compound & theory & remark & estimated Tauc gap [eV] \\
\hline
amorphous Hf67Y25Si8 oxynitride with 50% N & ML-r²SCAN with HSE06's shift & a learned potential made the glass; this method failed a lab check & 3.35 \\
amorphous As$_{0.22}$Se$_{0.78}$ & ML-r²SCAN with HSE06's shift & a learned potential made the glass; this method failed a lab check & 1.51 \\
amorphous Si70N20Al10 oxynitride with 45% N & ML-r²SCAN with HSE06's shift & a learned potential made the glass; this method failed a lab check & 4.93 \\
amorphous Ge$_{0.15}$As$_{0.05}$Te$_{0.73}$Se$_{0.07}$ & ML-r²SCAN with HSE06's shift & a learned potential made the glass; this method failed a lab check & 0.66 \\
amorphous Ge38As26Bi36 & ML-r²SCAN with HSE06's shift & a learned potential made the glass; this method failed a lab check & 0.47 \\
amorphous Hf$_{0.47}$Sb$_{0.42}$Se$_{0.11}$ & ML-r²SCAN with HSE06's shift & a learned potential made the glass; this method failed a lab check & 1.91 \\
amorphous Si95Cu5 oxide & ML-r²SCAN with HSE06's shift & a learned potential made the glass; this method failed a lab check & 6.18 \\
amorphous Ge$_{0.49}$Sb$_{0.25}$Se$_{0.26}$ & ML-r²SCAN with HSE06's shift & a learned potential made the glass; this method failed a lab check & 0.35 \\
amorphous Ge$_{0.59}$Sb$_{0.13}$Te$_{0.2}$Se$_{0.08}$ & ML-r²SCAN with HSE06's shift & a learned potential made the glass; this method failed a lab check & 0.33 \\
amorphous SiAlCaO$_x$N$_y$ (Si:Al:Ca = 63:22:15, O:N = 54:46) & ML-r²SCAN with HSE06's shift & a learned potential made the glass; this method failed a lab check & 5.17 \\
amorphous B$_{0.53}$Al$_{0.47}$O$_{1.5}$ & ML-r²SCAN with HSE06's shift & a learned potential made the glass; this method failed a lab check & 6.80 \\
amorphous Ag$_{0.27}$Ga$_{0.24}$Te$_{0.49}$ & ML-r²SCAN with HSE06's shift & a learned potential made the glass; this method failed a lab check & 0.92 \\
amorphous Hf$_{0.53}$Ta$_{0.27}$Y$_{0.2}$O$_{2.035}$ & ML-r²SCAN with HSE06's shift & a learned potential made the glass; this method failed a lab check & 5.01 \\
amorphous Ta$_{0.78}$Ge$_{0.22}$O$_{2.39}$ & ML-r²SCAN with HSE06's shift & a learned potential made the glass; this method failed a lab check & 4.80 \\
amorphous Ti$_{0.53}$As$_{0.13}$Sb$_{0.1}$Te$_{0.24}$ & ML-r²SCAN with HSE06's shift & a learned potential made the glass; this method failed a lab check & 2.08 \\
amorphous Bi$_{0.62}$Zr$_{0.38}$O$_{1.69}$ & ML-r²SCAN with HSE06's shift & a learned potential made the glass; this method failed a lab check & 3.40 \\